Within ML-TASK, Li2BeO2 [P21212] is found to have a predicted bandgap of 7.61 eV.